Output of a DFT surrogate (not first-principles results).

When O vacancy in RbMgP3O9 (P-6c2) is calculated with ML-HSE06 (remark: further charges may be stable), the E(+/0) - E_VBM is 1.74 eV.

When the point defect S_Si in ordered SiSe1.2S0.8 (I-4) is calculated with ML-HSE06 (remark: further charges may be stable), the E(+/0) - E_VBM is 0.78 eV.

When Ni on Ti's site in MgTiNi2Bi2 (I-42d) is calculated with ML-HSE06 (remark: further charges may be stable), the E(+/0) - E_VBM is 0.01 eV.

When the point defect Pm_Ca in Sr2CaP2 (Ibam) is calculated with ML-HSE06 (remark: further charges may be stable; 4f levels left out), the E(+/0) - E_VBM is 1.73 eV.

When the point defect Cl_S in Cu2WS4 (I-42m) is calculated with ML-HSE06 (remark: further charges may be stable), the E(+/0) - E_VBM is 1.31 eV.

We ran ML-HSE06 on the point defect Fe_Cu in AgCu2PSe4 (I-42m) (remark: further charges may be stable) and found that its E(+/0) - E_VBM is 0.87 eV.

We ran ML-r2SCAN with HSE06 band edges on the point defect Sr_i in Sr2Bi2O7 (Imma) (remark: further charges may be stable) and found that its E(+/0) - E_VBM is 1.63 eV.

We ran ML-r2SCAN+rVV10 with HSE06 band edges on the point defect Co_Se in Na2Mo3Se4 (P-1) (remark: further charges may be stable) and found that its E(+/0) - E_VBM is 0.43 eV.

We ran ML-r2SCAN+rVV10 with HSE06 band edges on the point defect Ho_Ca in Ca3SiSn2Sb2Te3 (R32) (remark: further charges may be stable; 4f levels left out) and found that its E(+/0) - E_VBM is 0.84 eV.

When the point defect Cl_O in CaO2 (C2/c) is calculated with ML-HSE06 (remark: further charges may be stable), the E(+/0) - E_VBM is 1.54 eV.

We ran ML-HSE06 on Mo on Nb's site in Ba2InNbO6 (Fm-3m) (remark: further charges may be stable) and found that its E(+/0) - E_VBM is 3.44 eV.

When the point defect Br_Se in BaB2Se6 (Cmce) is calculated with ML-HSE06 (remark: further charges may be stable), the E(+/0) - E_VBM is 1.07 eV.

We ran ML-HSE06 on the point defect Ga_Ge in GeS (Pnma) (remark: further charges may be stable) and found that its E(+/0) - E_VBM is 0.41 eV.

When the point defect Nb_Sn in Sr4SnO5 (I4/m) is calculated with ML-r2SCAN with HSE06 band edges (remark: further charges may be stable), the E(+/0) - E_VBM is 2.10 eV.

We ran ML-DD-RSH-CAM on Nd on Pd's site in PdSeO3 (C2/m) (remark: further charges may be stable; 4f levels left out) and found that its E(+/0) - E_VBM is 2.35 eV.

We ran ML-r2SCAN with HSE06 band edges on the point defect Cl_Se in YAgSe2 (P2_12_12_1) (remark: further charges may be stable) and found that its E(+/0) - E_VBM is 1.98 eV.

When the point defect V_Br in Na2SeBr6 (P4/mnc) is calculated with ML-DD-RSH-CAM (remark: further charges may be stable), the E(+/0) - E_VBM is 1.90 eV.

When Cl on S's site in Ba2P2S6 (P21/c) is calculated with ML-HSE06 (remark: further charges may be stable), the E(+/0) - E_VBM is 2.12 eV.

When the point defect Cl_La in LaBi2O4Cl (P2_1/c) is calculated with ML-r2SCAN with HSE06 band edges (remark: further charges may be stable), the E(+/0) - E_VBM is 0.96 eV.

We ran ML-r2SCAN with HSE06 band edges on the point defect H_i in PdSeO4 (C2/c) (remark: further charges may be stable) and found that its E(+/0) - E_VBM is 1.00 eV.

When interstitial Hf in Bi6HfO8(VO4)2 (C2) is calculated with ML-DD-RSH-CAM (remark: further charges may be stable), the E(+/0) - E_VBM is 3.96 eV.

We ran ML-r2SCAN with HSE06 band edges on the point defect Bi_Sb in ScPtSb (F-43m) (remark: further charges may be stable) and found that its E(+/0) - E_VBM is 0.01 eV.

We ran ML-r2SCAN with HSE06 band edges on the point defect V_Na in NaMg5CdInO8 (P-1) (remark: further charges may be stable) and found that its E(+/0) - E_VBM is 0.39 eV.

We ran ML-r2SCAN with HSE06 band edges on interstitial O in Ca4OS3 (Pmn21) (remark: further charges may be stable) and found that its E(+/0) - E_VBM is 0.48 eV.

When the point defect In_Cd in CdSiP2 chalcopyrite is calculated with ML-r2SCAN with HSE06 band edges (remark: further charges may be stable), the E(+/0) - E_VBM is 2.00 eV.

When the point defect Eu_Zn in Mg2ZnS3 (Cc) is calculated with ML-HSE06 (remark: further charges may be stable), the E(+/0) - E_VBM is 1.07 eV.

We ran ML-r2SCAN+rVV10 with HSE06 band edges on the point defect F_Se in ordered Cd0.8Zn0.2Se (I-4) (remark: further charges may be stable) and found that its E(+/0) - E_VBM is 1.62 eV.

When the point defect H_i in TlNb4Br11 (Pmma) is calculated with ML-r2SCAN+rVV10 with HSE06 band edges (remark: further charges may be stable), the E(+/0) - E_VBM is 0.40 eV.

We ran ML-HSE06 on the point defect S_i in zinc-blende SrS (remark: further charges may be stable) and found that its E(+/0) - E_VBM is 0.51 eV.

We ran ML-HSE06 on the point defect F_O in Sc2O3 (Ia-3) (remark: further charges may be stable) and found that its E(+/0) - E_VBM is 5.20 eV.

We ran ML-r2SCAN with HSE06 band edges on the point defect V_Sr in BaSrInF7 (Pnma) (remark: further charges may be stable) and found that its E(+/0) - E_VBM is 1.11 eV.

We ran ML-DD-RSH-CAM on the point defect Ti_Ca in CaTi2O2(PO4)2 (P2_1/c) (remark: further charges may be stable) and found that its E(+/0) - E_VBM is 5.68 eV.